Surrogate-model predictions for real and hypothetical materials

Calculations on migration of the Ba vacancy in BaO2SrTe2Zn2 [P3m1] (ion charge: 3, path: the easiest) with ML-r2SCAN+U on a learned potential's paths yield a migration barrier of 1.55 eV.
With ML-r2SCAN on a learned potential's paths, we obtain for migration of the O vacancy in AsO2 [C2/c] (ion charge: -2, path: the easiest) a migration barrier of 0.70 eV.
Calculations on Zr migration by the vacancy mechanism in Zr3HfCu2 [Pmm2] (path: the easiest) with ML-r2SCAN on a learned potential's paths yield a migration barrier of 0.62 eV.
With ML-r2SCAN+rVV10 on a learned potential's paths, we obtain for migration of the Ag vacancy in barium scandium silver telluride BaScAgTe3 [Cmcm] (ion charge: 1, path: the easiest) a migration barrier of 1.22 eV.
Calculations on migration of the S vacancy in strontium niobium sulfide Sr5Nb4S15 [P-3m1] (ion charge: -2, path: the easiest) with ML-r2SCAN on a learned potential's paths yield a migration barrier of 0.66 eV.
With ML-r2SCAN on a learned potential's paths, we obtain for Mg migration by the vacancy mechanism in MgBaO2 [Pmc21] (charge: 2, path: the easiest) a migration barrier of 1.93 eV.
With ML-r2SCAN+rVV10 on a learned potential's paths, we obtain for Pb migration by the vacancy mechanism in PbS [Fm-3m] (charge: 2, path: the easiest) a migration barrier of 1.70 eV.
With ML-HSE06 on a learned potential's paths, we obtain for migration of the Na vacancy in sodium sulfide Na2S3 [Cmc21] (ion charge: 1, path: the easiest) a migration barrier of 0.29 eV.
With ML-r2SCAN on a learned potential's paths, we obtain for V migration by the vacancy mechanism in Nb2V [I4/mmm] (path: the easiest) a migration barrier of 0.72 eV.
With ML-r2SCAN+rVV10 on a learned potential's paths, we obtain for migration of the S vacancy in Au2SSe2 [R-3m] (ion charge: -2, path: the easiest) a migration barrier of 1.40 eV.
With ML-r2SCAN on a learned potential's paths, we obtain for diffusion of interstitial Ge in GeMn2Se4 [Pnma] (ion charge: 1, path: the easiest) a migration barrier of 0.61 eV.
With ML-r2SCAN+rVV10 on a learned potential's paths, we obtain for migration of the Sr vacancy in strontium lanthanum selenide SrLa3Se4 [P63/mmc] (path: the easiest) a migration barrier of 1.35 eV.
Calculations on diffusion of interstitial O in magnesium copper oxide MgCuO2 [P4/mmm] (path: the easiest) with ML-r2SCAN on a learned potential's paths yield a migration barrier of 0.93 eV.
With ML-r2SCAN on a learned potential's paths, we obtain for migration of the C vacancy in yttrium molybdenum aluminum carbide YMoAlC [Pmmm] (path: the easiest) a migration barrier of 2.26 eV.
With ML-r2SCAN on a learned potential's paths, we obtain for migration of the O vacancy in gallium oxide Ga2O3 [P21/c] (ion charge: -2, path: the easiest) a migration barrier of 1.22 eV.
Calculations on diffusion of interstitial Nb in lutetium niobium oxide LuNbO4 [P2/c] (ion charge: 3, path: the easiest) with ML-HSE06 on a learned potential's paths yield a migration barrier of 1.12 eV.